Q: What does ML-r2SCAN+rVV10 give for MgBAsS4 (Pnma)?
A: The effective mass of electrons is 0.68 m_e.

Q: What does ML-r2SCAN+rVV10 give for K₄NaS₅ (No. 87)?
A: The effective mass of electrons is 0.93 m_e.

Task: estimate the ML-r2SCAN+U result for MnBiSbS₂O₄ (No. 7).
Answer: effective mass of electrons 0.76 m_e

Task: estimate the ML-HSE06 with spin-orbit coupling where it matters, over all directions result for Cd₂TiO₄ (No. 164).
Answer: effective mass of electrons 0.42 m_e

Q: What does ML-r2SCAN give for Li₄NiHfO₆ (No. 5)?
A: The effective mass of electrons is 3.3 m_e.

Q: What does ML-r2SCAN+rVV10 give for Mo₂SBr₂ (No. 63)?
A: The effective mass of electrons is 1.18 m_e.

Q: What does ML-r2SCAN+rVV10 give for Zn2O(OH)2 (P-3m1)?
A: The effective mass of electrons is 0.33 m_e.

Q: What does ML-r2SCAN give for Zn4TeSeS2 (P-4m2)?
A: The effective mass of electrons is 0.173 m_e.